Estimates for ideal, clean interfaces

When tetragonal PbTiO3(100) on top of AlGaAs2(100) [zincblende (110)] is calculated with ML-predicted r²SCAN+rVV10, the ideal work of separation is 0.99 J/m2.
We ran ML-predicted r²SCAN+rVV10 on TaN(10-11) (P-62m) on top of Ta(110) and found that its ideal work of separation is 4.42 J/m2.
We ran ML-predicted r²SCAN+rVV10 on Pa(110) on top of AlInN2(100) [wurtzite (11-20)] (remark: this method failed a lab check: work of separation) and found that its ideal work of separation is 4.07 J/m2.
When Cd(0001) in contact with Ni2Si(101) (Co2Si structure) is calculated with ML-predicted r²SCAN+rVV10 (remark: this method has passed no lab check, and failed one on pairs that react), the ideal work of separation is 2 J/m2.
We ran ML-predicted r²SCAN+rVV10 on Im-3m V(100) on Fd-3m Ge(100) (remark: this method failed a lab check: work of separation) and found that its ideal work of separation is 3.27 J/m2.
When In(001) on top of AlF3(10-14) is calculated with ML-predicted r²SCAN+rVV10 (remark: this method failed a lab check: work of separation), the ideal work of separation is 0.21 J/m2.
When Fm-3m GdSb(100) on P42/mnm GeO2(100) is calculated with ML-predicted r²SCAN+rVV10 (remark: this method failed a lab check: work of separation), the ideal work of separation is 1.26 J/m2.
When Pm-3m CoGa(110) on Fm-3m ThP(100) is calculated with ML-predicted r²SCAN+rVV10, the ideal work of separation is 2.18 J/m2.
We ran ML-predicted r²SCAN+rVV10 on ScNiBi(110) on top of Li3NbO4(110) and found that its ideal work of separation is 0.81 J/m2.
We ran ML-predicted r²SCAN+rVV10 on PtCoO2(0001) on top of RbErS2(10-14) (remark: this method failed a lab check: work of separation) and found that its ideal work of separation is 2.13 J/m2.
When TiAl(110) on top of SmRh(111) is calculated with ML-predicted r²SCAN+rVV10, the ideal work of separation is 3.49 J/m2.
We ran ML-predicted r²SCAN+rVV10 on Fm-3m Al(110) on P6/mmm VB2(10-12) and found that its ideal work of separation is 3.14 J/m2.